## SrTi$_2$SnO$_6$ [Fm$\bar{3}$m, cubic], Sr–Sn exchange defect, charge: 0
ML-DFT-r2SCAN results
energy cost of swapping two nearby atoms: 0.07 eV

## Y8Si3Ni4Ge9 [P6/mmm], Ni and Si on each other's sites, charge: 0
ML-DFT-r2SCAN results
energy cost of swapping two nearby atoms: 1.43 eV

## SbSiSe [Pnna, orthorhombic], Se–Sb exchange defect, charge: 0
ML-r2SCAN+rVV10 results
energy cost of swapping two nearby atoms: 1.63 eV

## scandium pyrogermanate [C2/m, monoclinic], Sc–Ge exchange defect, charge: 0
ML-DFT-r2SCAN results
energy cost of swapping two nearby atoms: 2.22 eV

## Ti$_4$ON$_3$ [Pm$\bar{3}$m, cubic], N–O exchange defect, charge: 0
ML-DFT-r2SCAN results
energy cost of swapping two nearby atoms: -0.38 eV

## PbS [Pnma], S and Pb on each other's sites, charge: 0
ML-r2SCAN+rVV10 results
energy cost of swapping two nearby atoms: 4.17 eV

## Ba$_3$Zn$_3$Te$_2$Se$_{12}$ [Ia$\bar{3}$d, cubic], Ba–Zn exchange defect, charge: 0
ML-DFT-r2SCAN results
energy cost of swapping two nearby atoms: 2.69 eV

## Er2Pt9Ga3 [Cmcm], Ga and Er on each other's sites, charge: 0
ML-DFT-r2SCAN results
energy cost of swapping two nearby atoms: 1.70 eV

## ScInFe2Mo2O12 [P21], Fe and In on each other's sites, charge: 0
ML-r2SCAN+U results
energy cost of swapping two nearby atoms: 0.39 eV

## CoAl$_2$Se$_4$ [P2$_1$/c, monoclinic], Co–Al exchange defect, charge: 0
ML-r2SCAN+rVV10 results
energy cost of swapping two nearby atoms: 0.91 eV

## Zr$_2$In$_4$Fe$_9$Ir [Pmma, orthorhombic], In–Zr exchange defect, charge: 0
ML-DFT-r2SCAN results
energy cost of swapping two nearby atoms: 0.51 eV

## Zr$_2$InSi$_4$ [Cmcm, orthorhombic], In–Si exchange defect, charge: 0
ML-DFT-r2SCAN results
energy cost of swapping two nearby atoms: 1.04 eV

## indium(III) arsenide [P6$_3$mc, hexagonal], As–In exchange defect, charge: 0
ML-DFT-r2SCAN results
energy cost of swapping two nearby atoms: 2.90 eV

## Na$_4$TaNb$_3$O$_{12}$ [R3, rhombohedral], Nb–Ta exchange defect, charge: 0
ML-DFT-r2SCAN results
energy cost of swapping two nearby atoms: 0.00 eV

## Ba$_2$As$_3$ [Cmcm, orthorhombic], As–Ba exchange defect, charge: 0
ML-DFT-r2SCAN results
energy cost of swapping two nearby atoms: 3.34 eV

## Zn2Ru2Te7 [Fd-3m], Zn and Ru on each other's sites, charge: 0
ML-DFT-r2SCAN results
energy cost of swapping two nearby atoms: 1.48 eV

## MgVO$_2$ [P4mm, tetragonal], V–Mg exchange defect, charge: 0
ML-DFT-r2SCAN results
energy cost of swapping two nearby atoms: 0.72 eV

## Lu2MoO6 [P321], Lu and Mo on each other's sites, charge: 0
ML-DFT-r2SCAN results
energy cost of swapping two nearby atoms: 2.29 eV

## MgSi$_3$C [Pm$\bar{3}$m, cubic], Mg–Si exchange defect, charge: 0
ML-DFT-r2SCAN results
energy cost of swapping two nearby atoms: 1.27 eV

## Ca2ZnO2Br2 [I4/mmm], Zn and O on each other's sites, charge: 0
ML-r2SCAN+rVV10 results
energy cost of swapping two nearby atoms: 7.10 eV

## AlAg$_2$Pt$_{21}$ [P2$_1$2$_1$2$_1$, orthorhombic], Ag–Pt exchange defect, charge: 0
ML-DFT-r2SCAN results
energy cost of swapping two nearby atoms: -0.15 eV

## AlAs [F-43m], Al and As on each other's sites, charge: 0
ML-DFT-r2SCAN results
energy cost of swapping two nearby atoms: 4.83 eV

## AgCuIn$_2$S$_4$ [P2$_1$, monoclinic], Cu–Ag exchange defect, charge: 0
ML-r2SCAN+rVV10 results
energy cost of swapping two nearby atoms: 0.07 eV

## Be8Si4Ni6C13 [R-3m], C and Ni on each other's sites, charge: 0
ML-DFT-r2SCAN results
energy cost of swapping two nearby atoms: 2.56 eV